Output of a DFT surrogate for known or invented materials (not first-principles results):

## Cs3MoSe3 in C2/m
ML-r2SCAN and r2SCAN+rVV10 results
static dielectric constant κ: 7.7

## Mn3Ti2CaRb3O10 in #88
ML-r2SCAN+U, with HSE06's ε∞ results
static dielectric constant κ: 12.0

## Sn3InB3O9 in #148
ML-r2SCAN results
static dielectric constant κ: 10.4

## MgCs2O3 in #12
ML-r2SCAN+U and HSE06 results
static dielectric constant κ: 8.8

## InZn2NbGe6N12 in #31
ML-r2SCAN results
static dielectric constant κ: 11.6

## TlRbO in #12
ML-r2SCAN results
static dielectric constant κ: 9.6

## NbAc2LiO6 in #14
ML-r2SCAN+U results
static dielectric constant κ: 36.0

## NaFe3Mo2O14H6 in #5
ML-PBEsol+U results
static dielectric constant κ: 14.2

## WScN3 in #15
ML-r2SCAN results
static dielectric constant κ: 18.3

## Ag3YS3 in #148
ML-r2SCAN results
static dielectric constant κ: 16.9

## ZnBeSi2P4 in #121
ML-r2SCAN and r2SCAN+rVV10 results
static dielectric constant κ: 10.7

## Cs2Rb2Ca2PdF12 in P1
ML-r2SCAN+U and HSE06 results
static dielectric constant κ: 6.9

## MnCoO3 in P63cm
ML-r2SCAN+U and HSE06 results
static dielectric constant κ: 13.0

## GdKSiS4 in #19
ML-r2SCAN+rVV10 and HSE06 results
static dielectric constant κ: 9.4

## SnTe2 in P21/c
ML-r2SCAN+rVV10 results
static dielectric constant κ: 13.4

## AgAlTe2 in I-42d
ML-r2SCANh results
static dielectric constant κ: 9.0

## RaYO2I in Pnma
ML-HSE06+D3 results
static dielectric constant κ: 14.4

## C20H28CuN10O8 in #2
ML-r2SCAN+rVV10 and PBEsol+U results
static dielectric constant κ: 4.36

## Gd2AsS3O14 in #15
ML-HSE06 results
static dielectric constant κ: 8.7

## Ca2SnSe4 in R3m
ML-r2SCAN and r2SCAN+rVV10 results
static dielectric constant κ: 11.7

## VSnBa2O6 in #12
ML-r2SCAN+U and HSE06 results
static dielectric constant κ: 29.3

## SnSrBaO4 in #63
ML-r2SCANh results
static dielectric constant κ: 19.7

## CdSiSb2 in I-42d
ML-r2SCANh results
static dielectric constant κ: 15.2

## Mo2Na5F13 in #12
ML-r2SCAN+U and HSE06 results
static dielectric constant κ: 5.79